Estimates, from a fitted model

Columns: ML-estimated band gap energy [eV]; ML-estimated formation enthalpy [eV atom⁻¹]
Ba4Sr2Ga4Sb2O9 = 1.41 -2.34
Co0.4Pd0.6Ta2O5.85N0.1 = 2.31 -2.58
Rb0.34Cs0.66SnI3 = 1.37 -1.00
Sr2V3(AsO)2 = 0.20 -1.71
Na4MgGe2O6 (C2) = 4.55 -2.13
NdKWSe4 = 1.17 -1.27
Sn3(FBr)2 = 2.51 -1.37
Na2.75Tl0.25CuSnSe4 = 1.57 -0.80